Surrogate-model predictions

Task: estimate the ML-predicted DFT-HSE06 result for a complex of substitutional Ti on the Al site and substitutional Ca on the Al site in θ-aluminium oxide.
Answer: E_bind for Ca_{Al} (q = -1) + Ti_{Al} (q = 0) ⇌ (Ca_{Al}-Ti_{Al}) (q = -1) (> 0 is attractive) 0.11 eV